Approximate values: calculated results with some random noise added.

For a (21-30) grain boundary in Ru with S in hole 1, the segregation energy per defect at the approximate LDA (VASP, on a learned potential's structure, mesh ang: 32) level of theory is -2.66 eV.
The table lists the approximate DFT-r2SCAN segregation energy per defect for the ruthenium (10-15) grain boundary in its second configuration with the tight site vacant as about -1.61 eV.
Evaluating the segregation energy per defect for a Σ11(332) grain boundary in Mo with a vacancy at its most open atomic site with approximate DFT-r2SCAN gives about -3.23 eV.
Based on approximate r2SCAN (Ansatz, relaxing), the segregation energy per defect for a Σ17(223) grain boundary in Cu with P in hole 1 and Si in hole 2 is estimated at about 0.0 eV.
Within the approximate r2SCAN (VASP, on a learned potential's structure, coarse mesh) approximation, the segregation energy per defect for a Σ5 twist (100) grain boundary in Mo, second form, with its tight atom taken out takes the value about -2.15 eV.
